Estimates for ideal, clean interfaces

* scheelite-type ZrGeO₄(001)/orthorhombic K₂S₃(100) stack: estimated r²SCAN+rVV10 separation work 0.61 J m⁻²
* Ni(001)/LaScO₃(010) (orthorhombic perovskite structure) interface: estimated r²SCAN+rVV10 (remark: this method failed a lab check: a work of adhesion's change between two substrates) ideal work of separation (W_sep) 1.69 J m⁻²
* orthorhombic AlTaO₄(010)/orthorhombic BiF₃(010) stack: estimated r²SCAN+rVV10 separation work 0.85 J m⁻²
* tetragonal CuAu(110)/cubic Y₂O₃(110) stack: estimated r²SCAN+rVV10 (remark: this method failed a lab check: work of separation) separation work 1.13 J m⁻²
* orthorhombic Co₂Si(101)/hexagonal MnAs(10-10) stack: estimated r²SCAN+rVV10 separation work 2.89 J m⁻²
* cubic Ta₃Al₂C(110)/1:2 ordered perovskite Ba₃MgNb₂O₉(11-20) stack: estimated r²SCAN+rVV10 (remark: this method failed a lab check: work of separation) separation work 2.24 J m⁻²
* Ir(111)/B-terminated W₂B(001) (CuAl2 structure) interface: estimated r²SCAN+rVV10 (remark: this method has passed no lab check, and failed one on pairs that react) ideal work of separation (W_sep) 4.67 J m⁻²
* R-3c Ni3C(11-23) on P4/mmm PdHg(101): estimated r²SCAN+rVV10 separation work 2.84 J m⁻²